Surrogate-model predictions

## Pnma NiSi(001) on R-3m ScAlCO(01-12)
surrogate r2SCAN+rVV10 results
remark: this method failed a lab check: work of separation
work of separation (WoS): 2.1 J m⁻²

## Th(111) (Fm-3m) on top of SiC(110) (F-43m)
surrogate r2SCAN+rVV10 results
remark: this method failed a lab check: work of separation
work of separation (WoS): 3.3 J m⁻²

## Ge(111) (Fd-3m) on top of KMgF3(100) (Pm-3m)
surrogate r2SCAN+rVV10 results
work of separation (WoS): 0.3 J m⁻²

## CoB(001) (Pnma) on top of TaN(11-20) (P-6m2)
surrogate r2SCAN+rVV10 results
work of separation (WoS): 4.3 J m⁻²

## Pm-3m HfRu(110) on Fm-3m CsF(100)
surrogate r2SCAN+rVV10 results
remark: this method failed a lab check: work of separation
work of separation (WoS): 0.8 J m⁻²

## R-3m Sb(01-15) on Pbcn Mo2C(010)
surrogate r2SCAN+rVV10 results
work of separation (WoS): 2.4 J m⁻²

## Pb(001) bonded to ZnTiO3(0001)
surrogate r2SCAN+rVV10 results
remark: this method failed a lab check: a work of adhesion's change between two substrates
interfacial cleavage energy: 0.6 J m⁻²

## YB12(111) (Fm-3m) on top of Nb3Si2(110) (P4/mbm)
surrogate r2SCAN+rVV10 results
work of separation (WoS): 5.1 J m⁻²

## Fm-3m LaSb(100) on P6/mmm HfB2(0001)
surrogate r2SCAN+rVV10 results
work of separation (WoS): 2.6 J m⁻²

## P-4m2 Si3Ge(112) [diamond structure (110)] on Cmce BaSiN2(010)
surrogate r2SCAN+rVV10 results
work of separation (WoS): 0.6 J m⁻²

## LaZn(110) (Pm-3m) on top of Zr5Te4(100) (I4/m)
surrogate r2SCAN+rVV10 results
work of separation (WoS): 1.1 J m⁻²

## WN(0001) (P-6m2) on top of CdS(0001)B (P63mc)
surrogate r2SCAN+rVV10 results
remark: this method failed a lab check: work of separation
work of separation (WoS): 3.1 J m⁻²